Task: estimate the ML-r2SCAN+U result for Li4Mg2V2Fe2O13 (C2221, orthorhombic).
Answer: formation enthalpy -2.23 eV per atom

Q: What does ML-HSE06 give for Zr on Hf's site in Hf3O3N2 (Cm) (remark: further charges may be stable)?
A: The (0/1-) level relative to the valence band maximum is 4.19 eV.

Task: estimate the ML-r2SCAN+U+rVV10 result for TlCuO (P4/nmm, tetragonal).
Answer: hole mass 1.03 m_e

Q: What does ML-r2SCAN with HSE06 band edges give for Hf3Rh5 on 3C-SiC(100) (remark: this method failed a lab check)?
A: The electron Schottky barrier is 0.71 eV.